Estimates, from a fitted model

Columns: ML-estimated maximum zone-centre phonon frequency [cm⁻¹]; ML-estimated Debye temperature θ_D [K]; ML-estimated volume per atom [Å³/atom]; ML-estimated shear modulus [GPa]
TlGeSeN = 740, 183, 21.7, 19.4
Fe2ZnAs2 = 280, 284, 15.57, 35.5
Sm₃ONTe₂ = 510, 221, 24.3, 31.7
Cu₂S₃Te = 370, 263, 19.85, 22.5
Al₃InB₄S₁₂ = 970, 320, 20.0, 18.7
AgAlAs₂Se₆ = 370, 184, 24.6, 14.8
Rh₉V₂Cs₃ = 300, 180, 20.6, 26.6
K4Sr2VIO10 = 810, 326, 16.62, 24.8
CaO₆ = 1400, 310, 14.09, 12.9
Li15B4 = 640, 431, 16.10, 12.4
Pt2MnCoO6 = 640, 363, 11.08, 62
VKSF₄ = 740, 257, 16.51, 11.9
MnCoO2 = 500, 468, 10.57, 57
PdTe₃ = 180, 199, 25.5, 24.4
Gd1.94Ho0.06O3 = 590, 372, 15.75, 59
YbBiCo = 210, 184, 21.7, 33.9